Estimated by a model fitted to DFT

With ML-predicted HSE06, we obtain for Pt at the C position next to vanadium at the Si position in 4H-SiC a pairing energy (positive = bound) for Pt_{C}^{+2} + vanadium_{Si}^{+1} → (Pt_{C}–vanadium_{Si})^{+3} of 0.69 eV. With surrogate HSE06, we obtain for Br at the O position next to a missing O atom in ferroelectric orthorhombic HfO2 (remark: shallow levels aren't counted) a (+3/+5) level's depth below the conduction band minimum of 5.67 eV.